Estimates for ideal, clean interfaces

Within ML-predicted r2SCAN+rVV10, Nb3Pt(110) [Pm-3n] on top of C(111) [Fd-3m] (remark: this method failed a lab check: work of separation) is found to have a work of separation per unit area of 6.03 J/m2.